# Approximate values from a learned model for materials that may not exist (not first-principles results)

With ML-r²SCAN+rVV10, we obtain for Pm-3m Pd3Sn(100) on Fm-3m CoSi2(110), fit 2 (remark: this method failed a lab check) an ideal work of separation (W_sep) of 3.88 J m-2.
Calculations on the Hf3Si2(111) (P4/mbm)/ZrSe3(001) (P21/m) interface with ML-r²SCAN+rVV10 with HSE06 band edges (remark: this method failed a lab check) yield an n-SBH of 0.00 eV.
Calculations on the (110) facet of rhodium monosilicide (space group Immm, #71) with ML-PBEsol yield a vacuum work function of 4.92 eV.
Calculations on amorphous Ge11Sb36Si18Te35 with ML-r²SCAN with HSE06's shift (remark: a learned potential made the glass; this method failed a lab check) yield an estimated Tauc bandgap Eg of 0.50 eV.
Calculations on the CdTe/In0.625Al0.125Ga0.25As0.0625P0.9375 heterojunction on InAs0.5625P0.4375(110) with ML-HSE06 + SOC (remark: this method failed a lab check) yield a barrier height for holes going from the first layer to the second layer of 0.55 eV.
With ML-r²SCAN, we obtain for Yb2AlNi2SnPt2 (space group P-6m2) a K0 of 115 GPa.
With ML-r²SCAN+rVV10, we obtain for a neutral vacant sulfur site in Ca2P2S6 (space group C2/m, #12) (at the S-rich extreme) a defect formation energy of 1.40 eV.
Calculations on a Tl(0001)/BeO(10−10) stack with ML-r²SCAN+rVV10 with HSE06 band edges yield an n-SBH of 4.68 eV.
Calculations on a KMgH3(110) (Pm-3m)/As2Te3(001) (C2/m) junction with ML-r²SCAN+rVV10 with HSE06 band edges yield a barrier height for holes going from the film to the substrate of -1.65 eV.
Calculations on the (20-1) surface of MgSn(SO4)2 (space group C2/m) with ML-r²SCAN yield an ionisation energy of 7.33 eV.
With ML-r²SCAN+rVV10, we obtain for C8H9F8N4MgSb (space group P4/nmm, #129) a hole effective mass of 3.3 mₑ.
Calculations on the RuAl(100) (Pm-3m)/Ba2ZrO4(001) (I4/mmm) interface with ML-r²SCAN+rVV10 with HSE06 band edges (remark: this method failed a lab check) yield an n-SBH of 1.41 eV.
Calculations on K3Sc2CrSe6 (space group C2/m, #12) with ML-r²SCAN+rVV10 yield an electron effective mass m* of 2.43 mₑ.
With ML-r²SCAN, we obtain for Zr8Sc4Pd2N5O3 (space group P3, #143) a K0 of 182 GPa.
Calculations on a gold substitutional on zinc in Cd4ZnS5 (space group R3m, #160) with ML-HSE06 (remark: further charges may be stable) yield a (+/0) defect level above the top of the valence band of 0.30 eV.
With ML-HSE06, we obtain for the (120) facet of Ba5Y3Ti3Cd3S17 (space group Pna21, #33) (from the bulk band edges) an ionisation energy of 4.41 eV.
Calculations on BiOBr monolayer in contact with Cd(10-10) with ML-r²SCAN+rVV10 with HSE06 band edges (remark: this method failed a lab check) yield an n-SBH of -0.39 eV.
Calculations on R-3m Bi2Se3(0001) on F-43m BAs(111)B, fit 2 with ML-r²SCAN+rVV10 (remark: this method failed a lab check) yield an ideal work of separation (W_sep) of 0.45 J m-2.
Calculations on the interchange of one Nb atom and one Pt atom in Ta6NbPt (space group Amm2, #38) (charge: 0) with ML-r²SCAN yield a formation energy of a close antisite pair of 0.27 eV.
With ML-r²SCAN, we obtain for Zr3MoC4 (space group R-3m, #166) a plasma frequency of 3.00 eV.
Calculations on glassy Al2O3-SiO2-MgO (32.6 mol% SiO2 and 19.3 mol% MgO, balance Al2O3) with an ML model of a learned potential yield a mass density of 2.74 g/cc.
With an ML model of the study of a defect (r²SCAN, against HSE06's band edges, with one trapped carrier's self-interaction removed), we obtain for Pb on Sn's site in Ti7Sn3O20 (space group Cmmm) (remark: further charges may be stable) an E_form (mid-gap Fermi level, growth conditions favoring the defect) of 1.02 eV.
Calculations on BiP (space group Fm-3m) with ML-r²SCAN yield an orientation-averaged linear expansion coefficient α(300 K) of 17.3 ppm/°C.
With ML-r²SCAN, we obtain for the (112) surface of La15FeSn7P2H14 (space group Immm) a vacuum work function of 2.94 eV.
Calculations on Sr3CaV4CoO13 (space group P2/m) with ML-r²SCAN+U yield an estimated E_gap of 0.30 eV.
Calculations on MoSSe monolayer (Se side down) in contact with Al(111) with ML-r²SCAN+rVV10 with HSE06 band edges (remark: this method failed a lab check) yield an n-SBH of 0.68 eV.
Calculations on the 4H-SiC/amorphous Ti0.9Sr0.1O1.9 interface with ML-r²SCAN with hybrid band edges (remark: a learned potential made the glass; this method failed a lab check) yield an electron tunneling barrier of -0.39 eV.
Calculations on SrMgSn (space group Pnma) with ML-r²SCAN, quasi-harmonic to first order yield a mean linear thermal expansion coefficient at 300 K from r2SCAN of 16.0 ppm/°C.
Calculations on Rb8PbSe3S12 (space group Cm) with ML-GW (G₀W₀@r²SCAN) yield an estimated E_gap of 3.12 eV.
Calculations on a manganese substitutional on indium in Ba2BiInSe5 (space group Cmc21, #36) (in the growth limit that most favours this defect) with ML-r²SCAN+rVV10 with HSE06 band edges (remark: further charges may be stable) yield an E_form (EF at midgap) of -0.05 eV.
With ML-HSE06 + SOC, we obtain for the AlxGa1−xP (x = 0.625)/AlxGa1−xP (x = 0.5625) heterojunction on Al0.4375Ga0.5625P(001) (remark: this method failed a lab check) a barrier height for electrons going from the first layer to the second layer of 0.04 eV.
With ML-r²SCAN, we obtain for Zr10In3Sn7Ge15 (space group P4/mmm, #123) an estimated E_gap of 0.00 eV.